# Values estimated by a neural network for possibly hypothetical materials

ML-r2SCAN predicts that Bi and As on each other's sites in Ga2BiAs (space group P4mm) (charge: 0) has an energy required to interchange two atoms on nearby lattice sites of 0.1 eV.